Machine-learning estimates, not calculations

| Crystal | Method | Remark | Ideal work of separation [J/m²] |
|---|---|---|---|
| cubic Yb (111) grown on cubic Co2MnGa (110) | ML-predicted r²SCAN+rVV10 | - | 2.7 |
| Pm-3n W(100) on P63/mmc NbSe2(0001) | ML-predicted r²SCAN+rVV10 | - | 2.3 |
| Pnma BaCu2Se2(100) on Fm-3m PbS(100) | ML-predicted r²SCAN+rVV10 | - | 0.9 |
| tetragonal MnPd (110) grown on tetragonal Dy2O2Te (102) | ML-predicted r²SCAN+rVV10 | this method failed a lab check: work of separation | 1.6 |
| Fm-3m Au(111) on I4/mcm Ta2Si(211) | ML-predicted r²SCAN+rVV10 | - | 3.2 |
| fcc Co (100) grown on tetragonal TiAl3 (112) | ML-predicted r²SCAN+rVV10 | - | 4 |
| orthorhombic Pd3Te2 (110) grown on WC-type ZrTe (11-20) | ML-predicted r²SCAN+rVV10 | - | 2 |
| L12 ScRh3 (100) grown on α-B6O (10-11) | ML-predicted r²SCAN+rVV10 | this method failed a lab check: work of separation | 4.1 |
| Pm-3m ScPt(111) on R-3m Ti5Al2C3(0001) | ML-predicted r²SCAN+rVV10 | - | 3.6 |
| Ga(010) on Al-ended Ti2AlC(0001) (211 MAX structure) | ML-predicted r²SCAN+rVV10 | this method has passed no lab check, and failed one on pairs that react | 2 |
| α-Ti2Se (110) grown on orthorhombic NbB (010) | ML-predicted r²SCAN+rVV10 | - | 4.6 |
| tetragonal CuInSe2 (101) grown on tetragonal BiOBr (001) | ML-predicted r²SCAN+rVV10 | - | 0.1 |
| I4/mcm CuAl2(110) on Pm-3m NbIr3(111) | ML-predicted r²SCAN+rVV10 | - | 4.6 |
| hexagonal Si3N4 (10-10) grown on orthorhombic Ge2ON2 (110) | ML-predicted r²SCAN+rVV10 | - | 1.8 |
| fcc Cu (100) grown on orthorhombic BaGeO3 (001) | ML-predicted r²SCAN+rVV10 | this method failed a lab check: work of separation | 0.8 |
| fcc Cu (110) grown on fcc Pd (110) | ML-predicted r²SCAN+rVV10 | - | 3.6 |